Q: What does ML-r2SCAN+rVV10 give for MgCoSn2Te2 in I4/mmm?
A: The (ρλ)_max (worst transport axis) is 94 ×10⁻¹⁶ Ω m².

Task: estimate the ML-r²SCAN result for V3Ir2 in P-3m1.
Answer: total density of states (TDOS) at EF 0.73 per eV per atom

Q: What does ML-r²SCAN give for Ca4AlAs in P2/c?
A: The intensity reflection coefficient at 650 nm is 42.0 %.

Task: estimate the ML-r2SCAN+rVV10 result for TlSrCl3 in Pnma.
Answer: total magnetic moment per atom 0.000 μ_B/atom